# Learned estimates of DFT results for known or invented materials (not first-principles results)

Hf15O32Pb (P1, no. 1), 300 K by ML-r²SCAN -> isotopically pure lattice thermal conductivity 5.9 W m-1 K-1
Ca2ZnSi2O7 (P-421m) by ML-r²SCAN -> average lattice thermal conductivity κL at room temperature without isotope scattering (Boltzmann transport equation, r2SCAN) 1.63 W m-1 K-1
NaO6ScTi2 (P-3m1, no. 164), 300 K by ML-r²SCAN -> isotopically pure lattice thermal conductivity 4.5 W m-1 K-1
Ag2CdGeS4 (I-4, no. 82), 300 K by ML-r²SCAN -> isotopically pure lattice thermal conductivity 0.50 W m-1 K-1